These calculated values have been blurred a little, so none is exact

4H-silicon carbide (P63mc), aluminum at the silicon position neighboring aluminum at the silicon position (Al_Si–Al_Si) by approximate HSE06 -> E_b for (Al_Si–Al_Si)^0 formed from Al_Si^0 + Al_Si^0 (energy cost of separating the pair) -0.13 eV
HfZrO4 (HZO) (Pc), oxygen vacancy neighboring fluorine at the oxygen position (V_O–F_O), ordered arrangement of the alloy atoms by approximate HSE06 -> E_b for (F_O–V_O)^0 formed from F_O^+ + V_O^- (energy cost of separating the pair) -0.16 eV
diamond-cubic Ge (Fd-3m), Si on Ge's site next to a vacancy of Ge by approximate HSE06 -> E_b for (Si_Ge–V_Ge)^3- formed from Si_Ge^0 + V_Ge^3- (energy cost of separating the pair) -0.44 eV
β-Si3N4 (P63/m), Hf on Si's site next to Si on N's site by approximate HSE06 -> E_b for (Hf_Si–Si_N)^0 formed from Hf_Si^0 + Si_N^0 (energy cost of separating the pair) 0.65 eV
hexagonal boron nitride, magnesium at the boron position neighboring antisite boron on the nitrogen sublattice (Mg_B–B_N) by approximate HSE06 -> E_b for neutral defects (energy cost of separating the pair) 3.43 eV
m-hafnia, titanium at the hafnium position neighboring lutetium at the hafnium position (Ti_Hf–Lu_Hf) by approximate HSE06 -> E_b for neutral defects (energy cost of separating the pair) -0.15 eV
zinc-blende boron arsenide, boron vacancy neighboring silicon at the arsenic position (V_B–Si_As) by approximate HSE06 -> E_b for Fermi level in the middle of the gap (energy cost of separating the pair) 0.24 eV
hexagonal lanthana, zirconium at the lanthanum position neighboring aluminum at the lanthanum position (Zr_La–Al_La) by approximate HSE06 -> E_b for (Al_La–Zr_La)^- formed from Al_La^0 + Zr_La^- (energy cost of separating the pair) 0.68 eV
C (Fd-3m), Mg on C's site next to a vacancy of C by approximate HSE06 (remark: Mg_C–v_C(-4) may not be converged) -> E_b for (Mg_C–V_C)^4- formed from Mg_C^2- + V_C^2- (energy cost of separating the pair) 6.21 eV
rutile SnO2 (P42/mnm), N on O's site next to a vacancy of O by approximate HSE06 -> E_b for neutral defects (energy cost of separating the pair) 0.52 eV
zinc-blende CdTe (F-43m), Ag on Cd's site next to a vacancy of Te by approximate HSE06 -> E_b for (Ag_Cd–V_Te)^- formed from Ag_Cd^- + V_Te^0 (energy cost of separating the pair) 0.38 eV
CaF2 (calcium fluoride) (Fm-3m), interstitial hydrogen atom neighboring sodium at the calcium position (H_i–Na_Ca) by approximate HSE06 -> E_b for (Na_Ca–H_i)^0 formed from Na_Ca^- + H_i^+ (energy cost of separating the pair) 0.98 eV